Machine-learning estimates, not calculations

HfZrO4 in Pc, Al on Hf's site next to W on Hf's site, an ordered alloy / ML-estimated HSE06 / binding energy with the Fermi level at mid-gap: 0.68 eV
alpha-Al2O3 in R-3c, nearest-neighbor pair of Ti in place of one Al atom and a B_Al substitution / surrogate HSE06 / charge-conserving binding energy for B_Al(0) + Ti_Al(-1) → B_Al–Ti_Al(-1): 0.63 eV
bixbyite Y2O3, vacancy on the Y sublattice next to interstitial Cl / ML-estimated HSE06 / binding energy with pair and constituents neutral: 2.98 eV
anatase TiO2 in I41/amd, Li_Ti substitution next to zinc replacing a titanium atom / surrogate HSE06 / complex binding energy, Li_Ti(-1) + Zn_Ti(-2) → Li_Ti–Zn_Ti(-3): 0.24 eV
wurtzite AlN, complex of rhenium substituting for aluminum and silicon on the aluminum site / surrogate HSE06 / binding energy (positive if they attract) (Fermi level at the valence band's top): -1.71 eV
monoclinic HfO2 in P21/c, Be substituting for Hf immediately neighbouring a single N atom replacing O / surrogate HSE06 / complex binding energy, Be_Hf(0) + N_O(+3) → Be_Hf–N_O(+3): 4.65 eV
cubic diamond (C), nearest-neighbour configuration of Fe at an interstitial site and substitutional Be on the C site / ML-HSE06 / binding energy for Be_C(0) + Fe_i(+1) → Be_C–Fe_i(+1): 4.53 eV
2H-MoS2 in P63/mmc, Te occupying one S site next to O at an interstitial site / ML-estimated HSE06 / reaction energy gain for Te_S(0) + O_i(0) → Te_S–O_i(0): -0.09 eV
bulk 2H-WS2, Hf_W-K_W pair / ML-estimated HSE06 / binding energy (attraction positive) for Hf_W(-1) + K_W(-1) → Hf_W–K_W(-2): 0.71 eV
wurtzite GaN, Cr at an interstitial site immediately neighbouring an interstitial Cr atom / surrogate HSE06 / charge-conserving binding energy for Cr_i(+2) + Cr_i(+2) → Cr_i–Cr_i(+4): -0.99 eV
4H-SiC, nearest-neighbour pair of the Ge_Si substitutional defect and one Sn atom in place of a host Si atom / ML-predicted HSE06 / binding energy when E_F lies at mid-gap: -0.08 eV
rhombohedral perovskite LaAlO3, substitutional Cd on the Al sublattice beside As in place of one Al atom / ML-HSE06 / pair binding energy for a Fermi level at the valence band's top: -0.16 eV